{"compound": "WC-terminated W2C(110) covered by Ir(001)", "method": "ML-r2SCAN+rVV10", "remark": "this method failed a lab check", "reversible work per unit area to separate the interface into two free surfaces [J/m2]": 5.40}
{"compound": "Sb(0001) on LiYF4(101) (scheelite structure)", "method": "ML-r2SCAN+rVV10", "remark": "this method failed a lab check", "reversible work per unit area to separate the interface into two free surfaces [J/m2]": 0.19}
{"compound": "Mo-terminated SrMoO3(001) covered by NiAl(110)", "method": "ML-r2SCAN+rVV10", "remark": "this method failed a lab check", "reversible work per unit area to separate the interface into two free surfaces [J/m2]": 1.96}
{"compound": "MoSi-terminated Mo5Si3(110) covered by Pd(111)", "method": "ML-r2SCAN+rVV10", "remark": "this method failed a lab check", "reversible work per unit area to separate the interface into two free surfaces [J/m2]": 4.63}
{"compound": "WSi-terminated W5Si3(110) covered by Pb(111)", "method": "ML-r2SCAN+rVV10", "remark": "this method failed a lab check", "reversible work per unit area to separate the interface into two free surfaces [J/m2]": 2.07}
{"compound": "YF3(001) covered by Bi(0001)", "method": "ML-r2SCAN+rVV10", "remark": "this method failed a lab check", "reversible work per unit area to separate the interface into two free surfaces [J/m2]": 0.30}
{"compound": "Ir(111) on Al-ended Ti3AlC2(0001) (312 MAX structure)", "method": "ML-r2SCAN+rVV10", "remark": "this method failed a lab check", "reversible work per unit area to separate the interface into two free surfaces [J/m2]": 4.81}
{"compound": "SrMoO4(112) covered by Ni(001)", "method": "ML-r2SCAN+rVV10", "remark": "this method failed a lab check", "reversible work per unit area to separate the interface into two free surfaces [J/m2]": 1.10}
{"compound": "HfC(110) covered by Hf(0001)", "method": "ML-r2SCAN+rVV10", "remark": "this method failed a lab check", "reversible work per unit area to separate the interface into two free surfaces [J/m2]": 5.02}
{"compound": "Sb(0001) on LiTaO3(11−20) (lithium niobate structure)", "method": "ML-r2SCAN+rVV10", "remark": "this method failed a lab check", "reversible work per unit area to separate the interface into two free surfaces [J/m2]": 0.35}
{"compound": "MgF2(110) covered by Ca(111)", "method": "ML-r2SCAN+rVV10", "remark": "this method failed a lab check", "reversible work per unit area to separate the interface into two free surfaces [J/m2]": 0.84}
{"compound": "PbF2(110) covered by CuPd(110)", "method": "ML-r2SCAN+rVV10", "remark": "this method failed a lab check", "reversible work per unit area to separate the interface into two free surfaces [J/m2]": 0.71}